A fitted model's guesses (not first-principles results).

Cr (110) coating on rock salt-type LiCl (001)
functional: ML-r²SCAN+rVV10 with HSE06 band edges
Φ$_{Bn}$: 2.98 eV

In(SeO3)(OH) [P-1], Sn on In's site, in the growth that favours it most
functional: ML-r²SCAN with HSE06 band edges
remark: further charges may be stable
formation energy for E$_{F}$ in the middle of the band gap: 0.51 eV

3C-SiC (100) with a VSi$_{2}$ overlayer
functional: ML-r2SCAN meta-GGA
interface energy E$_{int}$: 2.66 J/m²

CrB2 on AlSb(001)
functional: ML-r2SCAN meta-GGA
interface energy E$_{int}$: 1.42 J/m²

ZnLaFrTe$_{3}$ [Cmcm]
functional: ML-r²SCAN+rVV10
lattice contribution to the thermal conductivity at room temperature (directional average, single isotope per element, r2SCAN + BTE): 0.77 W/(m K)

Ba3Eu2Fe2Ni3Ge10 [Cm], Ni and Ge on each other's sites, charge: 0
functional: ML-r2SCAN meta-GGA
antisite pair formation energy (nearby sites): 0.85 eV

non-crystalline Ge$_{0.5}$Se$_{0.37}$As$_{0.13}$
functional: ML-HSE06 hybrid DFT
remark: a learned potential made the glass
estimated band gap excluding tail states: 1.64 eV

Au$_{4}$Pd$_{4}$Cu$_{10}$Ca$_{6}$Sr$_{3}$ [Cm]
functional: ML-r2SCAN meta-GGA
ΔE$_{f}$: -0.40 eV/atom

TiTaSc$_{8}$Hf$_{2}$P$_{12}$ [Cm]
functional: ML-r2SCAN meta-GGA
ΔE$_{f}$: -1.52 eV/atom

monolayer MoTe2 on Pb(111)
functional: ML-r²SCAN+rVV10
unrelaxed W$_{sep}$: 0.43 J/m²

Mo$_{2}$NiCr [I4/mmm]
functional: ML-r2SCAN meta-GGA
plasma frequency ω$_{p}$: 4.74 eV

Np$_{4}$La$_{3}$Li$_{24}$O$_{25}$ [P$\bar{1}$], temp. 300 K
functional: ML-r2SCAN meta-GGA
phonon thermal conductivity of the isotopically pure crystal: 3.03 W/(m K)

RhZrTe2 [P21/c], (10-2) surface
functional: ML-r²SCAN+rVV10
workfunction: 4.64 eV

Ti$_{4}$LaTe$_{8}$ [R$\bar{3}$m]
functional: ML-HSE06 hybrid DFT
estimated energy gap: 0.00 eV

interface of Zn$_{0.9375}$Hg$_{0.0625}$Se with Ga$_{0.375}$Al$_{0.625}$As grown on GaAs(110)
functional: ML-HSE06+SOC
remark: this method failed a lab check
band offset VBM(first layer) − VBM(second layer): -0.56 eV

Th2S5 [Pbcn], Y on Th's site
functional: ML-r²SCAN+rVV10 with HSE06 band edges
remark: further charges may be stable
(0/1-) defect level above the top of the valence band: 0.03 eV

Ca2DyMg5Ir3 [P1]
functional: ML-r2SCAN meta-GGA
ΔE$_{f}$: -0.43 eV/atom

non-crystalline Al$_{0.57}$Y$_{0.38}$P$_{0.05}$O$_{1.55}$
functional: ML-r²SCAN with HSE06's shift
remark: a learned potential made the glass; this method failed a lab check
estimated Tauc gap: 5.87 eV

interface of In$_{0.125}$Ga$_{0.875}$As$_{0.25}$Sb$_{0.75}$ with AlSb$_{0.625}$As$_{0.375}$ grown on Hg$_{0.25}$Cd$_{0.75}$S(001)
functional: ML-HSE06+SOC
remark: this method failed a lab check
band offset VBM(first layer) − VBM(second layer): 0.60 eV

ZrCaS$_{3}$ [Pnma], chlorine-on-sulfur substitution ($\mathrm{Cl_{S}}$)
functional: ML-r²SCAN with HSE06 band edges
remark: further charges may be stable
(1+/0) defect level above the top of the valence band: 2.04 eV

InIr$_{4}$B$_{3}$ [Pmmm]
functional: ML-r2SCAN meta-GGA
ΔE$_{f}$: -0.21 eV/atom

Nb(110) on Cu2O(111) (cuprite structure)
functional: ML-r²SCAN+rVV10 with HSE06 band edges
Φ$_{Bn}$: 0.91 eV

largely disordered MgSr electrode on a-HfSiO$_{4}$, with 7 O/nm² at the interface
functional: ML-r2SCAN meta-GGA
remark: a learned potential made the glass; this method failed a lab check
gate electrode EWF: 3.59 eV

LiYP2O7 [P21]
functional: ML-r2SCAN meta-GGA
shear elastic modulus: 31.4 GPa

PtFeCaAs$_{2}$ [I$\bar{4}$m2]
functional: ML-r2SCAN meta-GGA
plasma frequency ω$_{p}$: 2.18 eV

Ta$_{2}$AgLaO$_{7}$ [I$\bar{4}$m2]
functional: ML-r2SCAN meta-GGA
remark: without LO-TO splitting
top zone-centre optical mode: 885 1/cm

non-crystalline Se$_{0.55}$Si$_{0.26}$Ge$_{0.19}$
functional: ML-r²SCAN+D3
remark: a learned potential made the glass
estimated band gap excluding tail states: 1.84 eV

interface of Hg$_{0.6875}$Cd$_{0.3125}$S with Sn$_{0.0625}$Si$_{0.9375}$ grown on Si$_{0.5}$Ge$_{0.5}$(001)
functional: ML-HSE06+SOC
remark: this method failed a lab check
band offset VBM(first layer) − VBM(second layer): -0.43 eV

Zr$_{5}$CO$_{5}$ [C2/m]
functional: ML-r2SCAN meta-GGA
shear elastic modulus: 98 GPa

La2InTi3Sn4 [P-4m2]
functional: ML-r2SCAN meta-GGA
ΔE$_{f}$: -0.54 eV/atom

Tl$_{4}$AgF$_{10}$ [C2/m]
functional: ML-r2SCAN meta-GGA
valence-band hole effective mass: 3.8 m_e

BiNaS$_{2}$ [R3m], sulfur vacancy ($\mathrm{V_{S}}$), Δμ at the growth limit of lowest defect ΔH$_{f}$
functional: ML-r²SCAN with HSE06 band edges
remark: further charges may be stable
formation energy for E$_{F}$ in the middle of the band gap: 0.64 eV